- Tl₂Ge₂S₅ (C2/c, monoclinic), neutral S vacancy (V_S): ML-r²SCAN+rVV10 ΔM_tot per vacancy -0.002 μ_B
- SnTiTe₃ (P2₁/c, monoclinic), neutral Te vacancy (V_Te): ML-r2SCAN meta-GGA ΔM_tot per vacancy 0.024 μ_B
- ScIn₃Se₆ (R3, rhombohedral), neutral Se vacancy (V_Se): ML-r²SCAN+rVV10 ΔM_tot per vacancy 0.002 μ_B
- SiTeS₅ (C2/c, monoclinic), neutral S vacancy (V_S): ML-r2SCAN meta-GGA ΔM_tot per vacancy -0.006 μ_B
- ludwigite Ni₅SnO₄(BO₃)₂, neutral O vacancy (V_O): ML-r²SCAN+U ΔM_tot per vacancy 0.001 μ_B
- CsCuAl₂O₄ (P6̄m2, hexagonal), neutral O vacancy (V_O): ML-HSE06 hybrid DFT ΔM_tot per vacancy 0.006 μ_B
- RbPuSeS (R3m, rhombohedral), neutral Pu vacancy (V_Pu): ML-r²SCAN+rVV10 ΔM_tot per vacancy -3.951 μ_B
- Eu₂CBi (Cc, monoclinic), neutral C vacancy (V_C): ML-r2SCAN meta-GGA ΔM_tot per vacancy 1.264 μ_B
- Hf₃TeO₈ (Pca2₁, orthorhombic), neutral Hf vacancy (V_Hf): ML-r2SCAN meta-GGA ΔM_tot per vacancy 0.009 μ_B
- W₂NiAs₃ (Pma2, orthorhombic), neutral Ni vacancy (V_Ni): ML-r2SCAN meta-GGA ΔM_tot per vacancy 0.005 μ_B
- Na₇Mo₄Ru₄O₂₈ (Cmmm, orthorhombic), neutral O vacancy (V_O): ML-r2SCAN meta-GGA ΔM_tot per vacancy 0.051 μ_B
- Si₅S₂V₂ (P2₁, monoclinic), neutral vanadium vacancy (Vac_V): ML-r2SCAN meta-GGA ΔM_tot per vacancy 0.368 μ_B
- Ca₃Pt₂O₇ (Cmc2₁, orthorhombic), neutral O vacancy (V_O): ML-r2SCAN meta-GGA ΔM_tot per vacancy 0.002 μ_B
- Ag₄TiS₅ (I4, tetragonal), neutral Ti vacancy (V_Ti): ML-r²SCAN+rVV10 ΔM_tot per vacancy 0.007 μ_B
- ordered Zr₀.₁₂₅Ti₀.₈₇₅N (Fm3̄m, cubic), neutral N vacancy (V_N): ML-r2SCAN meta-GGA ΔM_tot per vacancy -0.002 μ_B
- TlMnSbTe₃ (C2/m, monoclinic), neutral Te vacancy (V_Te): ML-r²SCAN+rVV10 ΔM_tot per vacancy 0.005 μ_B